Surrogate-model predictions

[surrogate r2SCAN+rVV10] ZrSi₂(010) on top of Cr₂AlC(0001): W_sep = 5.1 J/m2
[surrogate r2SCAN+rVV10] Nb₃Pt(100) on top of AlN(101̄0) (remark: this method failed a lab check: work of separation): W_sep = 3.6 J/m2
[surrogate r2SCAN+rVV10] R-3c Ga2O3(01-12) on Pnma TlAgTe(100): W_sep = 0.6 J/m2
[surrogate r2SCAN+rVV10] Fd-3m TiW(110) [bcc (110)] on Fd-3m MgSc2S4(110) (remark: this method failed a lab check: work of separation): W_sep = 2.1 J/m2
[surrogate r2SCAN+rVV10] La(001) on SnO(001) (litharge structure) (remark: this method failed a lab check: a work of adhesion's change between two substrates): W_sep = 0.9 J/m2
[surrogate r2SCAN+rVV10] BiOBr(001) on top of WO₃(001): W_sep = 0.2 J/m2
[surrogate r2SCAN+rVV10] B-terminated ScB₂(0001) covered by La(001) (remark: this method has passed no lab check, and failed one on pairs that react): W_sep = 4.4 J/m2
[surrogate r2SCAN+rVV10] Te(101̄0) on top of Ba₂PbO₄(110): W_sep = 0.4 J/m2